Properties predicted by machine learning for possibly hypothetical materials (not calculations)

Rh4GaSi3 in Pm
functional: ML-r2SCAN meta-GGA
optical absorption per unit volume of a small spherical particle in water between 400 and 700 nm: 8.96 μm²/μm³

Mg2Sc8Ga19Pd8Au9 in Ibam
functional: ML-r2SCAN meta-GGA
optical absorption per unit volume of a small spherical particle in water between 400 and 700 nm: 15.8 μm²/μm³

Ca3Zn7SiGe8 in P-6m2
functional: ML-r2SCAN meta-GGA
optical absorption per unit volume of a small spherical particle in water between 400 and 700 nm: 9.0 μm²/μm³

La2Rh3IrGe4 in P-4m2
functional: ML-r2SCAN meta-GGA
optical absorption per unit volume of a small spherical particle in water between 400 and 700 nm: 17.0 μm²/μm³

CaMg6Ga2 in P4/mmm
functional: ML-r2SCAN meta-GGA
optical absorption per unit volume of a small spherical particle in water between 400 and 700 nm: 11.0 μm²/μm³

Hf3CrRh2C3 in P422
functional: ML-r2SCAN meta-GGA
optical absorption per unit volume of a small spherical particle in water between 400 and 700 nm: 12.9 μm²/μm³

MgNiIr4Ga2 in P4/mmm
functional: ML-r2SCAN meta-GGA
optical absorption per unit volume of a small spherical particle in water between 400 and 700 nm: 12.8 μm²/μm³

Zr5Sn2Si2 in Cmce
functional: ML-r2SCAN meta-GGA
optical absorption per unit volume of a small spherical particle in water between 400 and 700 nm: 14.3 μm²/μm³

Ba4Co3InO12 in Im-3m
functional: ML-r2SCAN meta-GGA
optical absorption per unit volume of a small spherical particle in water between 400 and 700 nm: 24.0 μm²/μm³

MgIrBiZn in P-1
functional: ML-r2SCAN meta-GGA
optical absorption per unit volume of a small spherical particle in water between 400 and 700 nm: 12.8 μm²/μm³

Sr3Zn2Sn2 in Immm
functional: ML-r2SCAN meta-GGA
optical absorption per unit volume of a small spherical particle in water between 400 and 700 nm: 18.5 μm²/μm³

LaPt3Au2 in R3m
functional: ML-r2SCAN meta-GGA
optical absorption per unit volume of a small spherical particle in water between 400 and 700 nm: 15.3 μm²/μm³

CaLa2Co2 in Cmmm
functional: ML-r2SCAN meta-GGA
optical absorption per unit volume of a small spherical particle in water between 400 and 700 nm: 18.4 μm²/μm³

Sr2Pt3Nb4Al in P-4m2
functional: ML-r2SCAN meta-GGA
optical absorption per unit volume of a small spherical particle in water between 400 and 700 nm: 15.3 μm²/μm³

Ta4Fe5Cu6 in I4/mmm
functional: ML-r2SCAN meta-GGA
optical absorption per unit volume of a small spherical particle in water between 400 and 700 nm: 11.6 μm²/μm³

LaRh6GeCu3 in P-6m2
functional: ML-r2SCAN meta-GGA
optical absorption per unit volume of a small spherical particle in water between 400 and 700 nm: 14.4 μm²/μm³

FeCoAu2 in I4/mmm
functional: ML-r2SCAN meta-GGA
optical absorption per unit volume of a small spherical particle in water between 400 and 700 nm: 16.9 μm²/μm³

Ba3La4AgTeS5 in Cm
functional: ML-r2SCAN+rVV10
optical absorption per unit volume of a small spherical particle in water between 400 and 700 nm: 17.2 μm²/μm³

Ba2Ir7Bi in P-4m2
functional: ML-r2SCAN meta-GGA
optical absorption per unit volume of a small spherical particle in water between 400 and 700 nm: 14.3 μm²/μm³

La4BiAg in P4/mmm
functional: ML-r2SCAN meta-GGA
optical absorption per unit volume of a small spherical particle in water between 400 and 700 nm: 21.1 μm²/μm³

Sr6Bi2Se3S in C2/m
functional: ML-r2SCAN+rVV10
optical absorption per unit volume of a small spherical particle in water between 400 and 700 nm: 8.31 μm²/μm³

AuNbTe2 in P-6m2
functional: ML-r2SCAN meta-GGA
optical absorption per unit volume of a small spherical particle in water between 400 and 700 nm: 9.9 μm²/μm³

KLa3In7Ni4 in Pnma
functional: ML-r2SCAN meta-GGA
optical absorption per unit volume of a small spherical particle in water between 400 and 700 nm: 15.4 μm²/μm³

Ba3InGa4 in C2/m
functional: ML-r2SCAN meta-GGA
optical absorption per unit volume of a small spherical particle in water between 400 and 700 nm: 17.6 μm²/μm³

Zn2SN in P6_3/mmc
functional: ML-r2SCAN meta-GGA
optical absorption per unit volume of a small spherical particle in water between 400 and 700 nm: 9.4 μm²/μm³

LaCoAl3 in Pnma
functional: ML-r2SCAN meta-GGA
optical absorption per unit volume of a small spherical particle in water between 400 and 700 nm: 12.9 μm²/μm³

YCo5Ga7 in Imm2
functional: ML-r2SCAN meta-GGA
optical absorption per unit volume of a small spherical particle in water between 400 and 700 nm: 14.3 μm²/μm³

YGe2C2 in P4/mbm
functional: ML-r2SCAN meta-GGA
optical absorption per unit volume of a small spherical particle in water between 400 and 700 nm: 16.9 μm²/μm³

ZnW in P21/m
functional: ML-r2SCAN meta-GGA
optical absorption per unit volume of a small spherical particle in water between 400 and 700 nm: 9.5 μm²/μm³

Sc2NiBi in Fm-3m
functional: ML-r2SCAN meta-GGA
optical absorption per unit volume of a small spherical particle in water between 400 and 700 nm: 11.8 μm²/μm³

CaMgNi2Ge2 in P-3m1
functional: ML-r2SCAN meta-GGA
optical absorption per unit volume of a small spherical particle in water between 400 and 700 nm: 25.4 μm²/μm³

Mg2GaAuN in P4/mmm
functional: ML-r2SCAN+rVV10
optical absorption per unit volume of a small spherical particle in water between 400 and 700 nm: 23.9 μm²/μm³